Approximate values: calculated results with some random noise added.

If approximate r2SCAN is used for Ga$_{\mathrm{i}}$ migration in 4H-carborundum (3+ charge state), the resulting migration barrier in the (0 0 1) plane is about 1.70 eV.
System: the trigonal CuScS$_2$(11$\bar{2}$0)/rhombohedral CuRhO$_2$(01$\bar{1}$2) heterojunction; functional: approximate r2SCAN+rVV10 with HSE06 band edges; barrier height for electrons going from CuRhO$_2$ to CuScS$_2$: about -0.6 eV.
The entry for In0.375Al0.625N/GaN on ZnO(0001) (remark: this method failed a lab check: barrier for holes) records the approximate HSE06+SOC barrier height for holes going from In$_{0.375}$Al$_{0.625}$N to GaN as -0.41 eV.
Approximate HSE06 | the complex formed by Nb substituting for Zr and La substituting for Zr (NbZr–LaZr) in monoclinic zirconium(IV) oxide | (0/-) level's depth below the conduction band minimum | about 1.2 eV
We consider Cu as an interstitial at the interface of In0.5Ga0.5P on GaAs(001) (1.56×10¹⁴ per cm²), for which the approximate r2SCAN energy of segregation to the interface from within In$_{0.5}$Ga$_{0.5}$P is 0.0 eV.
In this work, the (-/2-) level relative to the valence band maximum for the complex formed by Sr substituting for Hf and Ca substituting for Hf (SrHf–CaHf) in monoclinic hafnium(IV) oxide (P2$_1$/c, no. 14) (remark: the host may rearrange around Ca_Hf–Sr_Hf(-1); the host may rearrange around Ca_Hf–Sr_Hf(-2)) at the approximate r2SCAN level is about 0.07 eV.
Approximate r2SCAN | migration of the Sb$_{\mathrm{Si}}$–V$_{\mathrm{Si}}$ pair in 4H-carborundum (1+ charge state, unpaired electrons: 2) | maximum saddle-point energy of jumps in which the solute moves | 5.37 eV
The approximate HSE06 data give the metastable (6+/5+) level's depth below the conduction band minimum for the complex formed by W substituting for In and N substituting for O (WIn–NO) in indium gallium zinc oxide (InGaZnO$_4$) (P2/m, no. 10, compositionally ordered alloy) (remark: N_O–W_In(+5) is lower with its parts further apart; the host may rearrange around N_O–W_In(+5); N_O–W_In(+5) may not be converged) as 3.26 eV.
